| formula | space group | case | theory | remark | result |
|---|---|---|---|---|---|
| Nb$_2$RbSe$_2$ | I4/mmm | - | ML-hybrid DFT (HSE06) | - | estimated band gap 0.0 eV |
| monolayer h-BN on a ZrTe$_2$ electrode | - | - | ML-r2SCAN+rVV10 | - | ideal work of separation (unrelaxed) 0.2 J/m² |
| Y6In2O | Fm-3m | - | ML-DFT-PBEsol | - | formation energy per atom -0.9 eV/atom |
| Ti4CoW | C2 | - | ML-DFT (r2SCAN) | - | formation energy per atom -0.1 eV/atom |
| a-SiO$_2$/a-HfO$_2$ (oxide layer: 75% Tb + 25% Mg) | - | - | ML-DFT (r2SCAN) | a learned potential made the glass; this method failed a lab check; the HfO2 is largely crystalline | ΔV$_{th}$ -0.41 V |
| BiCa$_5$Fe$_2$O$_{22}$Si$_6$ | P-1 | - | ML-r2SCAN+U | - | formation energy per atom -2.9 eV/atom |
| BaBrPSr | R3m | - | ML-r2SCAN+rVV10 | - | B$_0$ 34 GPa |
| As$_3$Cd$_3$LiSr | C2 | - | ML-r2SCAN+rVV10 | - | B$_0$ 52 GPa |
| monolayer HfSe$_2$ on a Pt(100) electrode | - | - | ML-r2SCAN+rVV10 | - | ideal work of separation (unrelaxed) 1.5 J/m² |
| B$_4$InMoNb$_3$ | P2$_1$ | - | ML-r2SCAN+rVV10 | - | B$_0$ 223 GPa |
| Al3Sc(111) on LiYF4(112) (scheelite structure) | - | - | ML-r2SCAN+rVV10 with HSE06 band edges | - | electron barrier height 3.4 eV |
| Cr$_2$Se$_4$Sr | Pmmn | - | ML-hybrid DFT (HSE06) | - | estimated band gap 1.7 eV |
| CdO$_6$TaV | P312 | - | ML-hybrid DFT (HSE06) | - | estimated band gap 3.2 eV |
| AgCa$_2$Mg$_2$O$_{12}$V$_3$ | C2/c | - | ML-r2SCAN+U | - | B$_0$ 102 GPa |
| InAlAs (75% In)/InAlP (75% In) interface (substrate: AlAs$_{0.125}$Sb$_{0.875}$(001)) | - | - | ML-HSE06 + SOC | this method failed a lab check | ΔE$_v$ (In$_{0.75}$Al$_{0.25}$As relative to In$_{0.75}$Al$_{0.25}$P) 0.2 eV |
| AcCa$_3$InSe$_5$ | P-1 | - | ML-HSE06 with spin-orbit coupling where it matters, averaged at 300 K | - | HSE06 mean hole effective mass m$_h$* 0.6 m0 |
| BeCdS$_2$ | P4$_1$2$_1$2 | S monovacancy, optimal growth conditions for forming the defect | ML-r2SCAN+rVV10 with HSE06 band edges | further charges may be stable | formation energy with the Fermi level at midgap 1.5 eV |
| amorphous As52S32Se16 | - | - | ML-hybrid DFT (HSE06) | a learned potential made the glass | estimated bandgap energy with band tails omitted 2.3 eV |
| AlGaAs (18.75% Al)/AlGaAs (37.5% Al) interface (substrate: GaAs(110)) | - | - | ML-HSE06 + SOC | this method failed a lab check | ΔE$_c$ (Al$_{0.375}$Ga$_{0.625}$As relative to Al$_{0.1875}$Ga$_{0.8125}$As) 0.2 eV |
| glassy Si$_{11}$B$_{65}$Se$_{16}$S$_8$ | - | - | ML-DFT (r2SCAN) | a learned potential made the glass | DC dielectric constant 12 |
| Au$_2$Ir$_3$Ta | P4/mmm | - | ML-DFT (r2SCAN) | - | estimated band gap 0.0 eV |
| Mo3Os on CdZnTe2(001) | - | - | ML-DFT (r2SCAN) | - | interface energy 1.5 J/m² |
| glassy Si$_{0.63}$Al$_{0.37}$O$_{0.374}$N$_{0.961}$ | - | - | ML-r2SCAN+rVV10 | a learned potential made the glass | E 212 GPa |
| F$_4$InSr | C2/m | - | ML-r2SCAN+U+rVV10 | without LO-TO splitting | highest optical phonon frequency at Γ 454 cm⁻¹ |
| glassy Si$_3$B$_{42}$N$_{27}$H$_{28}$ (mass density 1.649 g cm⁻³) | - | - | ML-r2SCAN+rVV10 | a learned potential made the glass | E 81 GPa |
| Mg3Mo | P4/nmm | (113) surface | ML-DFT (r2SCAN) | - | electron work function 3.8 eV |
| H$_4$K$_2$Pt | P4/mmm | temperature: 300 K | ML-DFT (r2SCAN) | - | isotopically pure κ$_{ph}$ 2.5 W m-1 K-1 |
| BN$_3$Nd$_2$OsP$_3$ | R3 | - | ML-DFT (r2SCAN) | 4f levels left out | estimated band gap 0.0 eV |
| BiIn$_3$S$_6$ | Pnma | temperature: 300 K | ML-r2SCAN+rVV10 | - | isotopically pure κ$_{ph}$ 1.1 W m-1 K-1 |
| Li$_2$SSe$_3$Y$_2$ | P-1 | - | ML-DFT (r2SCAN) | - | static dielectric constant κ 15 |
| β-AlGaO$_3$/β-Al$_{0.25}$In$_{0.25}$Ga$_{1.5}$O$_3$ interface (substrate: β-Al$_{1.25}$In$_{0.25}$Ga$_{0.5}$O$_3$(001)) | - | - | an ML model of a dielectric-dependent hybrid + SOC | this method failed a lab check | ΔE$_v$ (β-AlGaO$_3$ relative to β-Al$_{0.25}$In$_{0.25}$Ga$_{1.5}$O$_3$) -0.2 eV |
| C$_{24}$H$_{30}$N$_6$O$_6$S$_2$ | P-1 | - | ML-r2SCAN+rVV10 | - | shear modulus 6 GPa |